Estimates, from a fitted model

# ML-estimated band gap [eV]; ML-estimated dielectric constant; ML-estimated CTE [10⁻⁶/K]; ML-estimated formation enthalpy [eV/atom]
RbV3S8: 0.9 10.8 21 -0.9
Cs2NaFeBr6: 1.8 7.9 31 -1.6
Ga2 Li2 Se6 Sn1: 2.3 9.4 11 -0.8
Gd₀.₉₇Tm₀.₀₃SrO₃: 4.2 20.1 12 -3.3
Er4ZrS4O4: 2.3 19.6 10 -3.1
Cd1 Cl12 K4 Sb2: 3.2 11.1 31 -1.6
Y₁.₆₁In₀.₃₉O₃: 4.8 12.0 9 -3.5
Fe₀.₄₈Tm₀.₀₃₆Bi₁.₄₆In₀.₀₂₄O₃: 2.4 35.1 10 -1.4
Si0.4Ge0.6O2 (space group P3221): 6.6 5.6 9 -2.4
Hg1 Li2 Se4 Sn1: 1.5 11.7 10 -0.74
Al₁.₄In₀.₆BeO₄: 5.9 9.8 7.3 -3.0
Tb₆IrBr₉.₆Cl₀.₄: 0.74 9.3 23 -1.9
HfS₁.₂O₀.₈: 3.1 16.4 6.7 -2.6
Pr₀.₂Au₁.₈O₃: 1.6 11.8 7.6 -0.49
Gd1 O19 Ta7: 4.4 40.3 4.3 -3.2
Ba2 Ca6 O22 Sn3 Sr8: 4.6 14.5 12 -3.0